Surrogate-model predictions

Calculations on hafnium tritelluride (001) [P21/m]/iron(110) [Im-3m] with ML-estimated r2SCAN+rVV10 yield a work of separation (WoS) of 1.61 J/m2. Calculations on silicon disulfide (110) [Ibam]/InGa3N4(010) [Cm] [wurtzite (11-20)] with ML-estimated r2SCAN+rVV10 yield a work of separation (WoS) of 0.33 J/m2. With ML-estimated r2SCAN+rVV10, we obtain for R-3c LaCuO3(10-14) on R-3 BiI3(01-12) (remark: this method failed a lab check: work of separation) a work of separation (WoS) of 0.4 J/m2. With ML-estimated r2SCAN+rVV10, we obtain for Pm-3m BaMoO3(110) on I4/mcm Ta5Si3(110) a work of separation (WoS) of 2.55 J/m2. Calculations on Hf2Ge(101) [I4/mcm]/erbium oxyselenide (0001) [P-3m1] with ML-estimated r2SCAN+rVV10 (remark: this method failed a lab check: work of separation) yield a work of separation (WoS) of 1.81 J/m2. Calculations on titanium disilicide (111) [Fddd]/Gd2BiO2(101) [I4/mmm] with ML-estimated r2SCAN+rVV10 yield a work of separation (WoS) of 1.32 J/m2. With ML-estimated r2SCAN+rVV10, we obtain for zirconium(0001) [P63/mmc]/zinc germanium arsenide (100) [I-42d] (remark: this method failed a lab check: work of separation) a work of separation (WoS) of 2.92 J/m2. Calculations on tin(100) bonded to C-terminated Ti3AlC(001) with ML-estimated r2SCAN+rVV10 (remark: this method has passed no lab check, and failed one on pairs that react) yield an interfacial cleavage energy of 2.14 J/m2. With ML-estimated r2SCAN+rVV10, we obtain for Fm-3m ZrO2(111) on Pnma GeS(100) a work of separation (WoS) of 0.41 J/m2. Calculations on Nb3Pt(110) [Pm-3n]/Ti2GaN(0001) [P63/mmc] with ML-estimated r2SCAN+rVV10 yield a work of separation (WoS) of 4.93 J/m2. With ML-estimated r2SCAN+rVV10, we obtain for ruthenium(10-10) [P63/mmc]/calcium selenide (100) [Fm-3m] (remark: this method failed a lab check: work of separation) a work of separation (WoS) of 1.98 J/m2. Calculations on Fm-3m Rh(100) on F-43m ZnTe(100) with ML-estimated r2SCAN+rVV10 (remark: this method failed a lab check: work of separation) yield a work of separation (WoS) of 2.62 J/m2.